Estimates for ideal, clean interfaces

Within ML-predicted r²SCAN+rVV10, Re(0001) (P6$_3$/mmc)/TiB$_2$(0001) (P6/mmm) is found to have a work of separation per unit area of 5.9 J/m².

Within ML-predicted r²SCAN+rVV10, ZrNi$_3$(0001) (P6$_3$/mmc)/Ir$_3$Si(101) (I4/mcm) is found to have a work of separation per unit area of 5.21 J/m².

VTc(100) (Pm$\bar{3}$m)/MgBe$_2$N$_2$(0001) (P$\bar{3}$m1) was studied in ML-predicted r²SCAN+rVV10 (remark: this method failed a lab check: work of separation), where its work of separation per unit area equals 2.01 J/m².

Within ML-predicted r²SCAN+rVV10, TbHg(110) (Pm$\bar{3}$m)/ZrGe$_2$(010) (Cmcm) is found to have a work of separation per unit area of 2.45 J/m².

Within ML-predicted r²SCAN+rVV10, LaZn$_5$(10$\bar{1}$0) (P6/mmm)/KYS$_2$(0001) (R$\bar{3}$m) (remark: this method failed a lab check: work of separation) is found to have a work of separation per unit area of 0.35 J/m².

Al$_2$O$_3$(01$\bar{1}$2) (R$\bar{3}$c)/Ba$_3$V$_2$O$_8$(0001) (R$\bar{3}$m) was studied in ML-predicted r²SCAN+rVV10, where its work of separation per unit area equals 0.8 J/m².

R-3m Bi3Se4(0001) on Pm-3m YAg(100) was studied in ML-predicted r²SCAN+rVV10, where its work of separation per unit area equals 3.77 J/m².

TaN(10$\bar{1}$1) (P$\bar{6}$m2)/BaBr$_2$(101) (Pnma) was studied in ML-predicted r²SCAN+rVV10 (remark: this method failed a lab check: work of separation), where its work of separation per unit area equals 0.9 J/m².

Co(0001) (P6$_3$/mmc)/LaRh(001) (Cmcm) was studied in ML-predicted r²SCAN+rVV10, where its work of separation per unit area equals 2.74 J/m².

Pm-3m FeRh(110) on I4/mmm HfH2(101) was studied in ML-predicted r²SCAN+rVV10, where its work of separation per unit area equals 3.05 J/m².

Within ML-predicted r²SCAN+rVV10, Hf$_2$S(10$\bar{1}$0) (P6$_3$/mmc)/SnTe(100) (Fm$\bar{3}$m) (remark: this method failed a lab check: work of separation) is found to have a work of separation per unit area of 1.52 J/m².

Within ML-predicted r²SCAN+rVV10, Ni$_2$Ge(101) (Pnma)/ZrMo$_2$O$_8$(001) (C2/c) (remark: this method failed a lab check: work of separation) is found to have a work of separation per unit area of 0.73 J/m².

NbGe$_2$(10$\bar{1}$0) (P6$_2$22)/GeAsSe(001) (Pnna) was studied in ML-predicted r²SCAN+rVV10 (remark: this method failed a lab check: work of separation), where its work of separation per unit area equals 1.17 J/m².

Be(0001) (P6$_3$/mmc)/Ac(110) (Fm$\bar{3}$m) was studied in ML-predicted r²SCAN+rVV10, where its work of separation per unit area equals 2.02 J/m².

Within ML-predicted r²SCAN+rVV10, IrGe$_4$(0001) (P3$_1$21)/GaN(111)A (F$\bar{4}$3m) (remark: this method failed a lab check: work of separation) is found to have a work of separation per unit area of 2.86 J/m².

Nb$_4$AlC$_3$(0001) (P6$_3$/mmc)/GaSb(110) (F$\bar{4}$3m) was studied in ML-predicted r²SCAN+rVV10 (remark: this method failed a lab check: work of separation), where its work of separation per unit area equals 2.52 J/m².

Within ML-predicted r²SCAN+rVV10, InP(110) (F$\bar{4}$3m)/KrF$_2$(112) (I4/mmm) is found to have a work of separation per unit area of 3.84 J/m².

Within ML-predicted r²SCAN+rVV10, Ni(111) (Fm$\bar{3}$m)/GdVO$_4$(100) (I4$_1$/amd) (remark: this method failed a lab check: work of separation) is found to have a work of separation per unit area of 1.15 J/m².

P63/mmc Tc(10-10) on Pmc21 AlInN2(110) [wurtzite (10-10)] was studied in ML-predicted r²SCAN+rVV10 (remark: this method failed a lab check: work of separation), where its work of separation per unit area equals 2.68 J/m².

Pbcn W2C(101) on R-3m NiCl2(0001) was studied in ML-predicted r²SCAN+rVV10 (remark: this method failed a lab check: work of separation), where its work of separation per unit area equals 0.59 J/m².

Ti(0001) (P6$_3$/mmc)/Sn(110) (I4$_1$/amd) was studied in ML-predicted r²SCAN+rVV10, where its work of separation per unit area equals 2.87 J/m².

Within ML-predicted r²SCAN+rVV10, NiSb(10$\bar{1}$0) (P6$_3$/mmc)/Ca$_2$Ge(011) (Pnma) (remark: this method failed a lab check: work of separation) is found to have a work of separation per unit area of 1.62 J/m².

LaZn$_5$(10$\bar{1}$0) (P6/mmm)/Ca$_3$Ti$_2$O$_7$(100) (Cmc2$_1$) was studied in ML-predicted r²SCAN+rVV10 (remark: this method failed a lab check: work of separation), where its work of separation per unit area equals 1.13 J/m².

Within ML-predicted r²SCAN+rVV10, Cr(110) (Im$\bar{3}$m)/TaC(100) (Fm$\bar{3}$m) is found to have a work of separation per unit area of 3.27 J/m².